Approximate values from a learned model for materials that may not exist (not calculations)

With ML-r2SCAN meta-GGA, we obtain for CaHg₃P₆O₁₈I₂ [P1, triclinic] a bulk modulus of 35.0 GPa.
With ML-r2SCAN+rVV10 with HSE06 band edges, we obtain for HfS₂(0001) (P3̄m1) on RuAs₂(010) (Pnnm), lattice match 2 a valence offset (film less substrate) of -0.69 eV.
Calculations on the (310) surface of TaO [Pm-3m] with ML-DFT (PBEsol) yield a work function of 3.62 eV.
Calculations on a Bi vacancy defect (Vac_{Bi}) in Ca₃Bi₂Se₆ [C2/m, monoclinic] (in the growth limit that most favours this defect) with ML-r2SCAN+rVV10 with HSE06 band edges (remark: further charges may be stable) yield a formation energy with Fermi level in mid gap of 1.09 eV.